Values estimated by a neural network for materials that may not exist (not first-principles results):

[ML-r2SCAN] H dissolved in W at 800 K: segregation free energy at grain boundaries (ΔF_seg) = -1.38 eV
[ML-r2SCAN] Ti dissolved in Cu at 700 K: segregation free energy at grain boundaries (ΔF_seg) = -0.43 eV
[ML-r2SCAN] Y dissolved in Ir at 500 K: segregation free energy at grain boundaries (ΔF_seg) = -1.49 eV
[ML-r2SCAN] O dissolved in Cu at 650 K: segregation free energy at grain boundaries (ΔF_seg) = -0.83 eV
[ML-r2SCAN] Zn dissolved in Mo at 450 K: segregation free energy at grain boundaries (ΔF_seg) = -0.56 eV
[ML-r2SCAN] Br dissolved in Cu at 800 K: segregation free energy at grain boundaries (ΔF_seg) = -1.10 eV
[ML-r2SCAN] Tc dissolved in Cu at 400 K: segregation free energy at grain boundaries (ΔF_seg) = -0.31 eV
[ML-r2SCAN] Sn dissolved in Au at 550 K: segregation free energy at grain boundaries (ΔF_seg) = -0.34 eV
[ML-r2SCAN] Fe dissolved in Cu at 500 K: segregation free energy at grain boundaries (ΔF_seg) = -0.15 eV
[ML-r2SCAN] W in Al at 800 K: segregation free energy at grain boundaries (ΔF_seg) = -0.35 eV
[ML-r2SCAN] B dissolved in Rh at 750 K: segregation free energy at grain boundaries (ΔF_seg) = -1.15 eV
[ML-r2SCAN] Zr dissolved in Ag at 450 K: segregation free energy at grain boundaries (ΔF_seg) = -0.17 eV
[ML-r2SCAN] Tl in Ni at 700 K: segregation free energy at grain boundaries (ΔF_seg) = -0.97 eV
[ML-r2SCAN] Os dissolved in Mo at 600 K: segregation free energy at grain boundaries (ΔF_seg) = -0.90 eV
[ML-r2SCAN] Ti dissolved in Ta at 550 K: segregation free energy at grain boundaries (ΔF_seg) = -0.41 eV
[ML-r2SCAN] K dissolved in Pt at 600 K: segregation free energy at grain boundaries (ΔF_seg) = -1.30 eV
[ML-r2SCAN] Al dissolved in Au at 600 K: segregation free energy at grain boundaries (ΔF_seg) = -0.29 eV
[ML-r2SCAN] Cl dissolved in Au at 700 K: segregation free energy at grain boundaries (ΔF_seg) = -0.52 eV
[ML-r2SCAN] Mg in hcp Co at 600 K: segregation free energy at grain boundaries (ΔF_seg) = -0.46 eV
[ML-r2SCAN] N dissolved in Co at 500 K: segregation free energy at grain boundaries (ΔF_seg) = -0.66 eV
[ML-r2SCAN] Rh dissolved in Mo at 450 K: segregation free energy at grain boundaries (ΔF_seg) = -1.28 eV
[ML-r2SCAN] Rh dissolved in Pt at 750 K: segregation free energy at grain boundaries (ΔF_seg) = 0.06 eV
[ML-r2SCAN] As dissolved in Cu at 450 K: segregation free energy at grain boundaries (ΔF_seg) = -0.63 eV
[ML-r2SCAN] I dissolved in Mo at 650 K: segregation free energy at grain boundaries (ΔF_seg) = -1.73 eV